Values estimated by a neural network for possibly hypothetical materials (not simulated directly)

monoclinic LaMg9Rh3 in C2/m, migration of the Mg interstitial, path: the easiest / ML-r2SCAN on a learned potential's paths / migration barrier E_m: 0.22 eV
tetragonal Hg2NdZr2 in I4/mmm, Hg vacancy diffusion, path: the easiest / ML-r2SCAN on a learned potential's paths / migration barrier E_m: 0.96 eV
triclinic Ba3C6MgNi2O18 in P-1, O vacancy diffusion, ion charge: -2, path: the easiest / ML-r2SCAN on a learned potential's paths / migration barrier E_m: 0.88 eV
orthorhombic Hf2O30Pr3V9 in Pnma, Pr vacancy diffusion, ion charge: 3, path: the easiest / ML-HSE06 on a learned potential's paths / migration barrier E_m: 2.77 eV
NiV2O6 in C2/m, Ni migration by the interstitial mechanism, charge: 2, path: the easiest / ML-r2SCAN on a learned potential's paths / migration barrier E_m: 0.96 eV
Cu16Si7MoS28O6 in P21/c, Cu migration by the vacancy mechanism, charge: 2, path: the easiest / ML-HSE06 on a learned potential's paths / migration barrier E_m: 0.83 eV
triclinic F12PdSb2 in P-1, Pd vacancy diffusion, ion charge: 2, path: the easiest / ML-r2SCAN+rVV10 on a learned potential's paths / migration barrier E_m: 1.91 eV
orthorhombic CaMgO5Rh2 in Pnnm, Mg vacancy diffusion, ion charge: 2, path: the easiest / ML-HSE06 on a learned potential's paths / migration barrier E_m: 1.05 eV
hexagonal Cl6Eu4O in P6_3mc, Cl vacancy diffusion, ion charge: -1, path: the easiest / ML-r2SCAN+rVV10 on a learned potential's paths / migration barrier E_m: 0.55 eV
CaSe in Fm-3m, Se migration by the vacancy mechanism, charge: -2, path: the easiest / ML-r2SCAN+rVV10 on a learned potential's paths / migration barrier E_m: 2.00 eV
tetragonal SeTeZn2 in P-4m2, Zn vacancy diffusion, ion charge: 2, path: the easiest / ML-r2SCAN+rVV10 on a learned potential's paths / migration barrier E_m: 1.06 eV
cubic CaO4Y2 in Fd-3m, migration of the Ca interstitial, ion charge: 2, path: the easiest / ML-r2SCAN on a learned potential's paths / migration barrier E_m: 1.15 eV
monoclinic Rh2SnSr2 in C2/c, migration of the Rh interstitial, path: the easiest / ML-r2SCAN on a learned potential's paths / migration barrier E_m: 0.75 eV
cubic SiTc3 in Pm-3n, Tc vacancy diffusion, path: the easiest / ML-r2SCAN on a learned potential's paths / migration barrier E_m: 1.28 eV
cubic Al3Ti in Pm-3m, migration of the Al interstitial, path: the easiest / ML-r2SCAN on a learned potential's paths / migration barrier E_m: 0.29 eV
NdRe3GeB4 in Cc, B migration by the vacancy mechanism, path: the easiest / ML-r2SCAN on a learned potential's paths / migration barrier E_m: 2.68 eV